Estimated by a model fitted to DFT

rhombohedral Ni3C(11-23) with a hexagonal NbAu2(10-10) overlayer
functional: ML-predicted r2SCAN+rVV10
work of separation: 4.65 J m⁻²

cubic CsPbF3(100) with a MAX-phase Zr2InN(10-10) overlayer
functional: ML-predicted r2SCAN+rVV10
remark: this method failed a lab check: work of separation
work of separation: 0.57 J m⁻²

tetragonal MoSi2(001) with a hexagonal V2AlC(0001) overlayer
functional: ML-predicted r2SCAN+rVV10
work of separation: 4.82 J m⁻²

P-6m2 NbN(10-12) on P63/mmc YCuO2(11-20)
functional: ML-predicted r2SCAN+rVV10
remark: this method failed a lab check: work of separation
work of separation: 2.28 J m⁻²

full-Heusler Co2FeAl(110) with an orthorhombic YGe(010) overlayer
functional: ML-predicted r2SCAN+rVV10
work of separation: 2.92 J m⁻²

orthorhombic BaCeO3(001) with a t-ZrO2(100) overlayer
functional: ML-predicted r2SCAN+rVV10
work of separation: 2.23 J m⁻²

P6/mmm ZrB2(11-20) on Fm-3m NdTe(100)
functional: ML-predicted r2SCAN+rVV10
work of separation: 1.9 J m⁻²

tetragonal FePt(001) with a tetragonal CuAl2(110) overlayer
functional: ML-predicted r2SCAN+rVV10
work of separation: 4.72 J m⁻²

tetragonal MgF2(100) with an orthorhombic CaNb2O4(100) overlayer
functional: ML-predicted r2SCAN+rVV10
work of separation: 0.64 J m⁻²

body-centered cubic V(100) with an orthorhombic Mo2C(101) overlayer
functional: ML-predicted r2SCAN+rVV10
work of separation: 5.94 J m⁻²

β-YF3-type YF3(111)/Li(110) interface
functional: ML-predicted r2SCAN+rVV10
remark: this method failed a lab check: a work of adhesion's change between two substrates
work of separation: 1.04 J m⁻²

cubic GaN(110) with a hexagonal ScB2(10-11) overlayer
functional: ML-predicted r2SCAN+rVV10
remark: this method failed a lab check: work of separation
work of separation: 2.82 J m⁻²

orthorhombic ZnCl2(010) with a cubic CoSi2(111) overlayer
functional: ML-predicted r2SCAN+rVV10
remark: this method failed a lab check: work of separation
work of separation: 0.64 J m⁻²

orthorhombic K2PtS2(011) with a hexagonal Nb4AlC3(0001) overlayer
functional: ML-predicted r2SCAN+rVV10
remark: this method failed a lab check: work of separation
work of separation: 1.67 J m⁻²

R3m MoS2(0001) on F-43m ErAuSn(110)
functional: ML-predicted r2SCAN+rVV10
work of separation: 1.07 J m⁻²

B1 KF(100) with a cubic AlP(110) overlayer
functional: ML-predicted r2SCAN+rVV10
work of separation: 0.28 J m⁻²

cubic ZnS(110) with a B2 TlCl(110) overlayer
functional: ML-predicted r2SCAN+rVV10
work of separation: 0.64 J m⁻²

cubic RbI(110) with a trigonal BeF2(10-11) overlayer
functional: ML-predicted r2SCAN+rVV10
work of separation: 0.43 J m⁻²

hexagonal ZnO(11-20) with an oP10-CrB4(100) overlayer
functional: ML-predicted r2SCAN+rVV10
remark: this method failed a lab check: work of separation
work of separation: 2.8 J m⁻²

Fm-3m NaCl(110) on Ima2 Sr2In2O5(100)
functional: ML-predicted r2SCAN+rVV10
work of separation: 0.68 J m⁻²

hexagonal MoP(0001) with a monoclinic TaSb2(20-1) overlayer
functional: ML-predicted r2SCAN+rVV10
work of separation: 3.36 J m⁻²

orthorhombic TaVO5(100) with a hexagonal TaS2(0001) overlayer
functional: ML-predicted r2SCAN+rVV10
remark: this method failed a lab check: work of separation
work of separation: 0.15 J m⁻²

I41/amd Sn(110) on Pm-3m MgPd(100)
functional: ML-predicted r2SCAN+rVV10
work of separation: 2.61 J m⁻²

Fd-3m LuIr2(110) on Cc Cu2GeS3(010)
functional: ML-predicted r2SCAN+rVV10
remark: this method failed a lab check: work of separation
work of separation: 2.74 J m⁻²